# Neural-network predictions for known or invented materials (not calculations)

When La2PdGe2 in #12 is calculated with ML-r²SCAN+rVV10, the real dielectric function ε_1(633 nm) is 6.2.

When BaIr2GeSi in #129 is calculated with ML-r²SCAN, the real dielectric function ε_1(633 nm) is -1.7.

We ran ML-r²SCAN on Y3Ni2Zn4 in C2/m and found that its real dielectric function ε_1(633 nm) is -9.7.

When MgSi2 in #12 is calculated with ML-r²SCAN+rVV10, the real dielectric function ε_1(633 nm) is 14.4.

We ran ML-r²SCAN on Ca4IrSb in #15 and found that its real dielectric function ε_1(633 nm) is 2.9.

We ran ML-r²SCAN on TiGe in #221 and found that its real dielectric function ε_1(633 nm) is 1.2.

When Sr2Ag2Sn3 in #63 is calculated with ML-r²SCAN, the real dielectric function ε_1(633 nm) is 8.6.

When Te5Ir2Pd5S12 in #107 is calculated with ML-r²SCAN, the real dielectric function ε_1(633 nm) is 5.5.

When LuPdSe in #189 is calculated with ML-r²SCAN, the real dielectric function ε_1(633 nm) is 6.8.

When Mg3Ir2Sn3 in #189 is calculated with ML-r²SCAN, the real dielectric function ε_1(633 nm) is -9.9.

We ran ML-r²SCAN on Y4PtSc8 in #25 and found that its real dielectric function ε_1(633 nm) is -1.1.

When Ca2RhPd3As4 in P-4m2 is calculated with ML-r²SCAN, the real dielectric function ε_1(633 nm) is -7.2.

We ran ML-r²SCAN on HfGeH in #63 and found that its real dielectric function ε_1(633 nm) is 8.2.

When Ba4Ir3C5 in #12 is calculated with ML-r²SCAN, the real dielectric function ε_1(633 nm) is 5.3.

We ran ML-r²SCAN on Ca3Cu4Ag2 in #12 and found that its real dielectric function ε_1(633 nm) is -9.3.

We ran ML-r²SCAN+rVV10 on Ca12In3O4 in Im-3 and found that its real dielectric function ε_1(633 nm) is 4.5.